# Properties predicted by machine learning for known or invented materials

Migration of the tellurium interstitial in Te2TiZr3 (P4mm) (path: the easiest) was studied in ML-r2SCAN+rVV10 on a learned potential's paths, where its diffusion energy barrier equals 0.99 eV. Vacancy-mediated gallium self-diffusion in C3Ga4 (R-3m) (ion charge: 3, path: the easiest) was studied in ML-r2SCAN on a learned potential's paths, where its diffusion energy barrier equals 0.81 eV. Within ML-r2SCAN+rVV10 on a learned potential's paths, migration of the zinc interstitial in Cd7Te8Zn (F-43m) (ion charge: 2, path: the easiest) is found to have a diffusion energy barrier of 0.74 eV. Within ML-r2SCAN+rVV10 on a learned potential's paths, vacancy-mediated phosphorus self-diffusion in HfPScTe (R3m) (path: the easiest) is found to have a diffusion energy barrier of 2.76 eV. Migration of the titanium interstitial in NASICON lithium titanium phosphate (ion charge: 1, path: the easiest) was studied in ML-HSE06 on a learned potential's paths, where its diffusion energy barrier equals 1.75 eV. Vacancy-mediated sulfur self-diffusion in EuLiS3Y (C2/m) (path: the easiest) was studied in ML-r2SCAN on a learned potential's paths, where its diffusion energy barrier equals 1.54 eV. Migration of the aluminum interstitial in platinum dialuminide (Fm-3m) (path: the easiest) was studied in ML-r2SCAN on a learned potential's paths, where its diffusion energy barrier equals 1.32 eV. Vacancy-mediated strontium self-diffusion in strontium metaniobate (P-31m) (ion charge: 2, path: the easiest) was studied in ML-HSE06 on a learned potential's paths, where its diffusion energy barrier equals 2.12 eV. Within ML-r2SCAN on a learned potential's paths, Al migration by the vacancy mechanism in AlVO4 (I41/amd) (charge: 3, path: the easiest) is found to have a diffusion energy barrier of 1.80 eV. Within ML-HSE06 on a learned potential's paths, vacancy-mediated bromine self-diffusion in Al6B3BrFe3LiO30Si6 (R3m) (ion charge: -1, path: the easiest) is found to have a diffusion energy barrier of 3.94 eV. Vacancy-mediated radium self-diffusion in Cr2O6Ra (Cmcm) (ion charge: 2, path: the easiest) was studied in ML-HSE06 on a learned potential's paths, where its diffusion energy barrier equals 1.65 eV. Migration of the mercury interstitial in Hg3Mg5Se4Te4 (P-1) (ion charge: 2, path: the easiest) was studied in ML-r2SCAN on a learned potential's paths, where its diffusion energy barrier equals 0.47 eV. Within ML-HSE06 on a learned potential's paths, O migration by the vacancy mechanism in C4H10O (P1) (charge: -2, path: the easiest) is found to have a diffusion energy barrier of 1.10 eV. Within ML-r2SCAN on a learned potential's paths, migration of the platinum interstitial in PtSn2Sr2 (C2/m) (path: the easiest) is found to have a diffusion energy barrier of 0.88 eV. Vacancy-mediated calcium self-diffusion in cesium calcium phosphate (P21/m) (ion charge: 1, path: the easiest) was studied in ML-r2SCAN on a learned potential's paths, where its diffusion energy barrier equals 1.34 eV. Vacancy-mediated nitrogen self-diffusion in NSbZr3 (Cmcm) (path: the easiest) was studied in ML-r2SCAN on a learned potential's paths, where its diffusion energy barrier equals 2.51 eV.